Estimated by a model fitted to DFT

rock-salt LiI(110) on a cubic CsPbBr$_3$(110) substrate was studied in ML-predicted r2SCAN+rVV10, where its separation work equals 0.3 J/m².